C9H24Ga2Sb2 (#13) by ML-HSE => predicted band-gap energy 4.33 eV